Machine-learned estimates follow: all values approximate what the named method would give, and none is a calculation or measurement. Some random noise has been added.

In this work, the segregation energy (dopant energy at the best interface site minus that inside the semiconductor) for Te occupying one Ge site located at the Ge(111)/Nb5Si3 (relaxed from COD 1528784) boundary (remark: an idealized interface) at the ML-predicted r2SCAN level is -2.6 eV.
With exchange and correlation described by ML-predicted r2SCAN, the segregation energy (final minus initial energy as the dopant leaves the semiconductor interior for the best interface site) for S at an interstitial site at an interface site in the ZrSi2 (C49)/Ge(110) stack (remark: an idealized interface) is -3.3 eV.
In ML-predicted r2SCAN, the solute segregation energy (energy with the dopant at its preferred interface site less that with it in the semiconductor) associated with one Cu atom in an interstitial position in the interfacial region of amorphous HfO1.22N0.52/SiGe(001) (remark: an idealized interface; a learned potential made the glass) is -0.9 eV.
Next is Bi on the Ge sublattice at the interface of LaSi on Ge(001) (remark: an idealized interface), where ML-predicted r2SCAN puts the segregation energy per atom (most stable interface position minus a position inside the semiconductor) at -2.11 eV.
This section concerns the Pt3Si (cementite type)/SiGe(001) interface with an extra Ni atom between lattice sites (remark: an idealized interface), whose interfacial dopant segregation energy in ML-predicted r2SCAN is about -1.2 eV.
The entry for an interface between Ni3Ge (Cu3Au type) and Ge(001) containing C on a host lattice site (remark: an idealized interface) records the ML-predicted r2SCAN dopant segregation energy (positive if the dopant prefers the semiconductor interior to every interface site) as -1.74 eV.
The ML-predicted r2SCAN result for the minimum segregation energy (interface minus semiconductor interior, at the most favourable site) of interstitial B at the interface of Y2C on Si(001) (remark: an idealized interface) is -4.16 eV.
For reference, the ML-predicted r2SCAN segregation energy (final minus initial energy as the dopant leaves the semiconductor interior for the best interface site) for the N_i defect at the buried interface of La-covered Si(001) (remark: an idealized interface) is -3.0 eV.
In the case of a single Cu interstitial at an interface site in the LaSn3/Si(110) stack (remark: an idealized interface), the segregation energy (dopant energy at the best interface site minus that inside the semiconductor) from ML-predicted r2SCAN is -2.1 eV.
